Values estimated by a neural network for materials that may not exist (not first-principles results)

Sr-Mg-Ag-Rh compound Sr10Mg2Ag3Rh6 (space group P-3m1, No. 164)
functional: ML-HSE06 hybrid DFT
predicted bandgap energy: 0.00 eV

Mg2ZnO2F2 (space group I4/mmm, No. 139)
functional: ML-r2SCAN meta-GGA
average electron effective mass: 0.41 m₀

sodium chromium molybdenum oxide Na2CrMoO4 (space group P2/m, No. 10), Na/Cr site exchange, charge: 0
functional: ML-r2SCAN meta-GGA
formation energy of a close antisite pair: 2.14 eV

radium iridium phosphide RaIr2P2 (space group P3221, No. 154), H interstitial defect, growth conditions giving the lowest defect formation energy
functional: ML-r2SCAN with HSE06 band edges
remark: further charges may be stable
ΔH_f (E_F = E_VBM + E_g/2): 1.19 eV

InAs1−xPx (x = 0.6875)/CdxMg1−xSe (x = 0.9375) heterojunction grown on GaSb(110)
functional: ML-HSE06 + SOC
remark: this method failed a lab check
valence-band offset (InAs0.3125P0.6875 minus Cd0.9375Mg0.0625Se): 0.69 eV

Y3VCo8 (space group R3m)
functional: ML-r2SCAN meta-GGA
modulus of elasticity in shear: 29.8 GPa

Fm-3m TaN(100) on Pnma LaBO3(100)
functional: ML-r2SCAN+rVV10
remark: this method failed a lab check
W_sep: 1.45 J m⁻²

Mg2Rh3Ge (space group P63/mmc)
functional: ML-r2SCAN meta-GGA
formation energy: -0.50 eV/atom

amorphous Si-B-Mg-O-N (cation ratio Si:B:Mg = 78:11:11, N/(N+O) = 0.59)
functional: ML-r2SCAN with HSE06's shift
remark: a learned potential made the glass; this method failed a lab check
predicted Tauc band gap: 4.94 eV

Ni3S2(01-12) [R32]/AgScSe2(10-10) [P-3m1]
functional: ML-r2SCAN+rVV10
remark: this method failed a lab check
W_sep: 1.09 J m⁻²

TaTeCl3 (space group P2/c, No. 13), vacancy on the Ta sublattice
functional: ML-HSE06 hybrid DFT
remark: further charges may be stable
charge-state transition level (-1/0) referenced to the VBM: 0.57 eV

amorphous SiCaBAlOx (Si:Ca:B:Al = 42:22:22:14)
functional: ML-r2SCAN with HSE06's shift
remark: a learned potential made the glass; this method failed a lab check
predicted Tauc band gap: 6.84 eV

crystalline Hf3VN4/HfO2 interface, with 2 interfacial O atoms per nm²
functional: ML-r2SCAN meta-GGA
remark: a learned potential made the glass
unrelaxed interfacial separation energy per unit area: 4.37 J m⁻²

Li2Al (space group Immm), (100) surface
functional: ML-GGA-PBEsol
WF: 3.19 eV

amorphous Bi68Mo29Nb3 oxide
functional: ML-r2SCAN+rVV10
remark: a learned potential made the glass
modulus of elasticity in tension: 44.5 GPa

amorphous As46Al39Mg15 oxide
functional: ML-r2SCAN meta-GGA
remark: a learned potential made the glass
ΔE_form: -2.54 eV/atom

NaNdP4O12 (space group P21/c, No. 14), (011) surface plane, from the bulk band edges
functional: ML-HSE06 hybrid DFT
remark: 4f levels left out
valence band maximum below the vacuum level: 8.98 eV

Mn3In6Mo2P6O28 (space group P-1, No. 2)
functional: ML-r2SCAN+U and HSE06
high-frequency dielectric constant: 3.52

sodium niobium sulfide Na3NbS4 (space group Pnma, No. 62)
functional: ML-r2SCAN+rVV10
hole effective mass m_p*: 2.22 m₀

amorphous MgGeTaOx (Mg:Ge:Ta = 51:28:21)
functional: ML-r2SCAN meta-GGA
remark: a learned potential made the glass
ΔE_form: -2.69 eV/atom

LaGeSi (space group Immm, No. 71)
functional: ML-r2SCAN meta-GGA
formation energy: -0.69 eV/atom

BeSiAsP (space group Cc, No. 9), vacancy on the Si sublattice, growth conditions giving the lowest defect formation energy
functional: ML-r2SCAN with HSE06 band edges
remark: further charges may be stable
ΔH_f (E_F = E_VBM + E_g/2): 2.57 eV

Pr3SO6(BO3) (space group P63, No. 173), Pr/S site exchange, charge: 0
functional: ML-r2SCAN meta-GGA
formation energy of a close antisite pair: 6.50 eV

amorphous Ni42Pt51Ta7
functional: ML-r2SCAN meta-GGA
remark: a learned potential made the glass
per-atom formation energy: -0.17 eV/atom